In0.3125Ga0.6875As0.375Sb0.625/InP heterojunction, strained to GaP0.3125Sb0.6875 (001); ML-HSE06 + SOC (remark: this method failed a lab check); conduction band discontinuity ΔEc (positive if higher in InP): -0.08 eV
InAlAs (In content 62.5%)/InGaAs (In content 62.5%) heterojunction, strained to GaP (001); ML-HSE06 + SOC (remark: this method failed a lab check); conduction band discontinuity ΔEc (positive if higher in In0.625Ga0.375As): -0.22 eV
AlAs0.375P0.375Sb0.25/ZnSTe (Te content 62.5%) heterojunction, strained to GaAs (001); ML-HSE06 + SOC (remark: this method failed a lab check); conduction band discontinuity ΔEc (positive if higher in ZnS0.375Te0.625): 0.30 eV
InGaAs (In content 43.75%)/GaAs heterojunction, strained to InP (001); ML-HSE06 + SOC (remark: this method failed a lab check); conduction band discontinuity ΔEc (positive if higher in GaAs): 0.21 eV
In0.125Ga0.875As0.875Sb0.125/Al0.5Ga0.5As on GaAs(001); ML-HSE06 + SOC (remark: this method failed a lab check); conduction band discontinuity ΔEc (positive if higher in Al0.5Ga0.5As): 0.51 eV
InGaAs (In content 56.25%)/InP heterojunction, strained to GaAs (001); ML-HSE06 + SOC (remark: this method failed a lab check); conduction band discontinuity ΔEc (positive if higher in InP): 0.26 eV
Si0.125Ge0.875/Si0.6875Ge0.3125 on Ge(110); ML-HSE06 + SOC (remark: this method failed a lab check); conduction band discontinuity ΔEc (positive if higher in Si0.6875Ge0.3125): -0.26 eV
InAlSb (In content 50%)/GaAs heterojunction, strained to In0.75Al0.25As (001); ML-HSE06 + SOC (remark: this method failed a lab check); conduction band discontinuity ΔEc (positive if higher in GaAs): -0.80 eV
InGaSb (In content 31.25%)/InAlSb (In content 81.25%) heterojunction, strained to In0.375Ga0.625Sb (110); ML-HSE06 + SOC (remark: this method failed a lab check); conduction band discontinuity ΔEc (positive if higher in In0.8125Al0.1875Sb): 0.35 eV
In0.5Ga0.5As0.875Sb0.125/In0.875Al0.125As on InP(001); ML-HSE06 + SOC (remark: this method failed a lab check); conduction band discontinuity ΔEc (positive if higher in In0.875Al0.125As): -0.01 eV
In0.3125Al0.3125Ga0.375As0.3125P0.6875/Zn0.25Mg0.75S0.875Te0.125 on InP(001); ML-HSE06 + SOC (remark: this method failed a lab check); conduction band discontinuity ΔEc (positive if higher in Zn0.25Mg0.75S0.875Te0.125): 0.28 eV
InP/In0.625Ga0.375As0.1875P0.8125 heterojunction, strained to In0.6875Ga0.3125As (001); ML-HSE06 + SOC (remark: this method failed a lab check); conduction band discontinuity ΔEc (positive if higher in In0.625Ga0.375As0.1875P0.8125): -0.01 eV